Estimates for ideal, clean interfaces

## fcc copper(110)/bcc tungsten(100)
ML-predicted r²SCAN+rVV10 results
work of separation (WoS): 4.37 J/m2